These calculated values have been blurred a little, so none is exact

Compound & Space group & Case & Functional & Remark & Result \\
\hline
monoclinic HfO2 & P21/c & Sn substituting for Hf next to Ta on the Hf site & approximate HSE06 & some electrons of Sn_Hf–Ta_Hf(-2) may be the host's own & pair binding energy (Sn_Hf(-2) + Ta_Hf(0) → Sn_Hf–Ta_Hf(-2)) -0.16 eV \\
corundum (Al2O3) & - & Ca_Al-N_O complex & approximate HSE06 & - & neutral binding energy 1.33 eV \\